Estimates, from a fitted model

For each compound: ML-estimated elastic stiffness constant C11 [GPa]; ML-estimated Debye temperature θ_D [kelvins]
Cd$_{4}$SeF$_{6}$ 110 256
Mg0.99Mn0.01O2H2 160 576
Pd$_{0.9977}$Pt$_{0.0023}$ 230 275
Bi$_{0.9}$As$_{0.1}$ 69 122
YNiCo$_{4}$Cu$_{2}$ 190 356
CdBr 31 138
Cr$_{3}$Sn$_{11}$O$_{3}$F$_{25}$ 40 211
Fm-3m Rb2AgBiCl6 44 164
Na$_{0.06}$Li$_{0.94}$I 30 195
P$\bar{3}$m1 Ba(HS)$_{2}$ 34 198
ZnFe$_{2}$S$_{4}$ 110 344
P6$_{2}$22 CrGe$_{2}$ 230 484
Nd$_{0.7}$Hf$_{0.3}$ 72 176
Ta$_{0.2}$Mo$_{0.8}$ 430 409
Zr3Al2CoC 270 434
Nb$_{0.33}$B$_{0.67}$ 603 855
C$_{0.99}$Ge$_{0.01}$ 1100 2105
cobalt thiogallate 110 286
I4/mmm HgH 41 113
LuCo$_{5}$ 200 336
Rb$_{2}$B$_{3}$I$_{2}$Br$_{9}$ 16 107
Ta$_{0.93}$W$_{0.07}$ 290 265
Cr$_{0.7}$Ru$_{0.3}$ 330 476
Mn$_{5.27}$Sb$_{1.73}$ 110 287
Ni$_{3}$As 240 327
P$\bar{3}$m1 Sr(HO)$_{2}$ 90 335
Cd$_{3}$SiTe$_{5}$ 48 162
Im$\bar{3}$ CeSb$_{12}$Rh$_{4}$ 170 259
LiCoNi 160 379
Mo$_{3}$Ge$_{6.27}$Te$_{0.73}$ 260 416
Ti$_{2}$Fe$_{2}$Ru 290 446
La$_{2}$Au$_{5}$ 130 156